Estimates, from a fitted model

For each compound: ML-estimated smallest direct gap [eV]; ML-estimated formation enthalpy [eV/atom]; ML-estimated average atomic volume [Å³]; ML-estimated melting point [K]
ZnAg2GaSe4: 1.53 -0.51 24 1200
Au2Eu3Se8Sn2: 1.70 -1.09 27 1100
Cd2Ag6Te3S8: 1.85 -0.20 24 840